The following values are all machine-learning estimates of the named functional's results, rather than calculations or measurements. Some random noise has been added.

Result for tungsten replacing boron adjacent to iron in an interstitial position in cubic BAs (F-43m, #216), estimated HSE06 level, binding energy of the complex (positive if bound) for neutral defects: about 1.71 eV.
If you need the interfacial work of separation (both surfaces relaxed, impurity retained by the one that binds it more strongly) for the Ir(001)-on-TiN(001) interface carrying Mn at 0.55 monolayer coverage (remark: this method has passed no lab check, and failed one on pairs that react), estimated r2SCAN+rVV10 gives 4.17 J m-2.
With the estimated r2SCAN functional, the bulk-to-interface transfer energy (dopant energy at the best interface site minus that in the semiconductor) for an interface between RhSi and SiGe(110) containing one Se atom in place of a host Si atom (remark: an idealized interface) works out to -1.81 eV.
Checked the estimated r2SCAN segregation energy for interstitial Mn at the interface of SiGe(001) with an overlayer of HfO₁.₂₂N₀.₅₂ (remark: an idealized interface; a learned potential made the glass) and got -0.6 eV.
The estimated HSE06 binding energy (positive if they attract) (between neutral defects) for the Cu-Ni pair (Cu(Ge)–Ni(Si)) in zinc-blende Si0.5Ge0.5 (long-range-ordered alloy) is 0.5 eV.
Modelling a layer of Co(0001) on a substrate of CeO₂(111) with C at a coverage of 0.64 ML sandwiched between them (remark: not checked against measurements) with estimated r2SCAN, one finds that the impurity-modified work of separation is 0.7 J m-2.
The estimated r2SCAN value of the segregation energy for the Li/Si(001) interface with Zr at an interstitial site (remark: an idealized interface) is -0.8 eV.
Note that the estimated r2SCAN interfacial segregation energy for interstitial C at an interface site in the Ga₂O₃/Si(001) stack (remark: an idealized interface; a learned potential made the glass) is about -0.50 eV.
The table lists the estimated HSE06 complex binding energy for neutral pair from neutral constituents (positive = bound) for Sr on Si's site next to interstitial N in beta-Si3N4 (P63/m) as 4.0 eV.
Next is a single B atom replacing Ge at the interface of PdH on Ge(110) (remark: an idealized interface), where estimated r2SCAN puts the dopant segregation energy (best interface site relative to the semiconductor interior, negative if the interface is preferred) at -0.3 eV.
In the case of a Na_Si-Ag_Si pair in diamond cubic Si, the binding energy (positive if they attract) (between neutral defects) from estimated HSE06 is 1.38 eV.
For the Hf_{i}-P_{N} associate in BN (F-43m, #216), estimated HSE06 gives the binding energy (positive if they attract) (between neutral defects) as 0.80 eV.
For NbB(010) coated with W(110), with H at a dose of 1.1e15 cm^-2 at the boundary (remark: not checked against measurements), the estimated r2SCAN work of separation after relaxation is 3.61 J m-2.
We report the estimated HSE06 pair binding energy (neutral defects, isolated defects minus complex) for the As_Al-Si_O associate in alpha-Al2O3 (R-3c, #167) as 4.7 eV.
In this work, the work of separation (relaxed, with the impurity staying on whichever surface gives the lower energy) for an interface holding C impurities at 1.9e14 cm⁻² between Pt(001) and Pd₂Si(112̄1) (remark: not checked against measurements) at the estimated r2SCAN level is 2.7 J m-2.
The pairing energy (> 0 is attractive) for neutral defects for a pair made of an Ag-for-Ge substitution and a Co interstitial in zinc blende Si0.5Ge0.5 (an ordered alloy), according to estimated HSE06, is 1.49 eV.
For the S_Si substitutional defect located at the Si(001)/BaGe boundary (remark: an idealized interface), the estimated r2SCAN segregation energy is -2.7 eV.
